Predictions of a model fitted to DFT for real and hypothetical materials:

When amorphous Zr26Ga12Se62 (at.%) is calculated with ML-r2SCAN with HSE06's shift (remark: a learned potential made the glass; this method failed a lab check), the predicted Tauc gap energy E_T is 1.89 eV. When YPd6Ga6 (Immm) is calculated with ML-DFT-r2SCAN, the unscreened plasma frequency is 3.99 eV. When monolayer ZrSe3 on Al(111) is calculated with ML-r2SCAN+rVV10 with HSE06 band edges (remark: this method failed a lab check), the Schottky barrier to the conduction band is 0.32 eV. When YHf2IrB5 (C2221, orthorhombic) is calculated with ML-DFT-r2SCAN, the bulk modulus is 218 GPa. We ran ML-r2SCAN+rVV10 on a Ca(111) coating on Bi2O3(010) (bismite type) (remark: this method failed a lab check) and found that its reversible work per unit area to separate the interface into two free surfaces is 2.75 J m⁻². When Sn2SiSe6 (C2/c, monoclinic) is calculated with ML-r2SCAN+rVV10 (remark: without LO-TO splitting), the ω_max(Γ) is 434 cm^-1. When the In2AsP(110)–Zr2Rh interface is calculated with ML-DFT-r2SCAN, the specific interface energy γ_i is -0.67 J m⁻². When SrZnNi2F8 (Cmmm, orthorhombic) is calculated with ML-r2SCAN+U, the m_h* is 10.7 m₀. When SnP2O6 (C2/m) is calculated with ML-r2SCAN+U and HSE06, the total (electronic + ionic) dielectric constant is 16.0. When the Si(111)–PtAl2 interface is calculated with ML-r2SCAN with HSE06 band edges (remark: this method failed a lab check), the Schottky barrier to the conduction band is 0.74 eV. We ran ML-DFT-r2SCAN on a Sr2MnO3S(102) slab (P4/nmm, tetragonal) and found that its surface energy per unit area is 0.85 J m⁻². When Sr3Ni2Si3 (Cmcm, orthorhombic) is calculated with ML-DFT-r2SCAN, the shear modulus of elasticity is 27.9 GPa.